Compound	Space group	Case	Theory	Remark	Result
Ag3TaO2S2	P1	-	ML-r²SCAN+rVV10	-	estimated energy gap 1.29 eV
YBi3O6	R3	-	ML-DFT (r2SCAN)	-	E_f -1.86 eV per atom
monolayer antimonene/Pb (100) interface	-	-	ML-r²SCAN+rVV10	-	unrelaxed work of adhesion 0.38 J m-2
amorphous Ge81La19 oxynitride with 18% N	-	-	an ML model of a learned potential	-	density ρ 4.38 g/cm³
Sr2Ir2Ga	C2/c	(1 0 0) slab	ML-r²SCAN+rVV10	-	work function Φ 2.92 eV
Np10In8Bi5As2S7	I4/mmm	-	ML-DFT (r2SCAN)	-	E_f -1.06 eV per atom
Fd-3m Ge(110) on I4mm Pb2ZrTiO6(110) [perovskite (100)]	-	-	ML-r²SCAN+rVV10	this method failed a lab check	interfacial work of separation 0.84 J m-2
two-layer CoSe slab	-	-	ML-r²SCAN+rVV10	this method failed a lab check	work of adhesion 0.380 J m-2
Zn2InPS2	P1	-	ML-r²SCAN+rVV10	-	low-frequency dielectric constant 9.8
Ag2WO4	Fd-3m	-	ML-HSE06 with spin-orbit coupling where it matters, over all directions	-	conduction-band effective mass 0.53 m_e
Li2MgMo3H18Pt3N6	P-1	-	ML-DFT (r2SCAN)	without LO-TO splitting	highest optical phonon frequency at Γ 3268 1/cm
C13H23BrO	P21	at 300 K	ML-DFT (r2SCAN)	-	isotopically pure lattice thermal conductivity 1.07 W/(m·K)
LiAlO2	Pmm2	-	ML-r²SCAN0	without LO-TO splitting	highest optical phonon frequency at Γ 852 1/cm
Na2HgO2 (001) grown on Ti2InN (0001)	-	-	ML-r²SCAN+rVV10	this method failed a lab check	interfacial work of separation 3.95 J m-2
NdYSc2O6	Pmn21	at 300 K	ML-DFT (r2SCAN)	-	isotopically pure lattice thermal conductivity 3.6 W/(m·K)
IrGe	P63/mmc	-	ML-PBEsol+SOC	-	electron-phonon resistivity at 300 K 18.1 uOhm cm
amorphous SiO2/HfO2 with an oxide layer of 50% Ge and 50% Ca	-	-	ML-DFT (r2SCAN)	a learned potential made the glass; this method failed a lab check; the HfO2 is largely crystalline	gate threshold voltage shift -0.468 V
CoRu3	Pmmn	(2 0 1) slab	ML-DFT (r2SCAN)	-	work function Φ 4.88 eV
InTa7O19	P-6c2	Y interstitial defect	an ML model of the study of a defect (r²SCAN, against HSE06's band edges)	further charges may be stable	defect formation energy (DFE) with EF at the center of the band gap, under defect-favoring growth conditions -2.13 eV
Zn7HgSi8As4P12	P1	carriers: electrons	ML-HSE06 with spin-orbit coupling where it matters, over all directions	-	conduction-band effective mass 0.45 m_e
Rb3Sb5O14	P31m	-	ML-hybrid DFT (HSE06)	-	high-frequency relative permittivity 3.08
Mn7Al6B28	P6/m	(10-10) slab	ML-DFT (r2SCAN)	-	r²SCAN ΔE_ads(H) -0.88 eV
RaCa5Te6	C2/m	at 300 K	ML-r²SCAN+rVV10	-	isotopically pure lattice thermal conductivity 3.5 W/(m·K)
VTh4Bi3	I4/mmm	-	ML-r²SCAN+rVV10	-	K0 78 GPa
Pb(001) on WSi2(001) (molybdenum disilicide structure)	-	-	ML-r²SCAN+rVV10	this method failed a lab check	interfacial work of separation 1.39 J m-2
Hf3Al20Zn5Mo2	P4mm	-	ML-DFT (r2SCAN)	-	estimated energy gap 0.00 eV
MnFeGe2	P21	Fe and Ge on each other's sites, charge: 0	ML-DFT (r2SCAN)	-	close anti-site pair energy 1.33 eV
monolayer Sb2Te3/Ti (0001) interface	-	-	ML-r²SCAN+rVV10	-	unrelaxed work of adhesion 4.03 J m-2
BaZr5P6	P-3m1	(10-10) slab	ML-r²SCAN+rVV10	-	surface energy σ 1.30 J m-2
melt-quenched amorphous P0.75B0.14Al0.11O1.64N0.41	-	-	ML-r²SCAN+rVV10	a learned potential made the glass	density ρ 2.52 g/cm³
CdZnTe2 (001)–Hf2Ga3 interface	-	-	ML-r²SCAN with HSE06 band edges	this method failed a lab check	n-type Schottky barrier height 0.78 eV
two-layer SnPO3F slab	-	-	ML-r²SCAN+rVV10	this method failed a lab check	work of adhesion 0.312 J m-2